Task: estimate the ML-r2SCAN+rVV10 result for WSSe monolayer (Se side down) supported on TiC(100).
Answer: Wad (unrelaxed) 0.4 J m⁻²

Task: estimate the ML-r2SCAN+rVV10 result for GeS monolayer supported on CoSi2(111).
Answer: Wad (unrelaxed) 1.2 J m⁻²

Task: estimate the ML-r2SCAN+rVV10 result for α-In2Se3 monolayer (octahedral In down) supported on Cu(100).
Answer: Wad (unrelaxed) 1.6 J m⁻²

Task: estimate the ML-r2SCAN+rVV10 result for SnO monolayer supported on Al(110).
Answer: Wad (unrelaxed) 0.6 J m⁻²

Q: What does ML-r2SCAN+rVV10 give for α-In2Se3 monolayer (octahedral In down) supported on ZrTe2?
A: The Wad (unrelaxed) is 0.3 J m⁻².

Q: What does ML-r2SCAN+rVV10 give for monolayer PtTe2 on Sn(100)?
A: The Wad (unrelaxed) is 0.5 J m⁻².

Task: estimate the ML-r2SCAN+rVV10 result for GaS monolayer supported on MoSi2(110).
Answer: Wad (unrelaxed) 0.6 J m⁻²

Task: estimate the ML-r2SCAN+rVV10 result for Bi2Te3 monolayer supported on Ag(111).
Answer: Wad (unrelaxed) 0.8 J m⁻²

Q: What does ML-r2SCAN+rVV10 give for monolayer ZrS2 on Au(110)?
A: The Wad (unrelaxed) is 0.8 J m⁻².

Q: What does ML-r2SCAN+rVV10 give for BiOBr monolayer supported on ZrN(100)?
A: The Wad (unrelaxed) is 0.9 J m⁻².

Task: estimate the ML-r2SCAN+rVV10 result for PtSe2 monolayer supported on NiSi2(110).
Answer: Wad (unrelaxed) 0.5 J m⁻²

Task: estimate the ML-r2SCAN+rVV10 result for Sb2Te3 monolayer supported on Ru(0001).
Answer: Wad (unrelaxed) 2.0 J m⁻²